Within ML-r2SCAN on a learned potential's paths, O migration by the vacancy mechanism in Sr2HgO3 (space group Immm) (charge: -2, path: the easiest) is found to have an activation energy for migration of 0.8 eV. CaPbW2O8 (space group I-4, tetragonal) was studied in ML-DFT-HSE06, where its predicted energy band gap equals 4.5 eV. non-crystalline Zr51Cu31Hf13Ta5 was studied in ML-DFT-r2SCAN (remark: a learned potential made the glass; the modulus is about 15% above a fully relaxed glass's), where its E equals 74 GPa. Within an ML model of a learned potential, amorphous Si94Mg6 oxynitride with 17% N is found to have a mass density ρ_m of 2.4 g/cm^3. Within ML-r2SCAN+rVV10 with HSE06 band edges, Ni3Sn4 (001)/Si3Ge (110) [diamond structure (100)] (remark: this method failed a lab check) is found to have an n-type barrier height of 0.5 eV. NaMn2AsO6 (space group R3, rhombohedral) was studied in ML-r2SCAN+U, where its predicted energy band gap equals 1.1 eV. Cu2Ge3W2O12 (space group P-1, triclinic) was studied in ML-DFT-HSE06 (remark: without LO-TO splitting), where its highest optical phonon frequency at Γ equals 948 cm⁻¹. Within ML-r2SCAN+rVV10 with HSE06 band edges, the Si2N2O (110)/FeSe2 (001) interface is found to have a ΔE_v (Si2N2O relative to FeSe2) of -1.5 eV.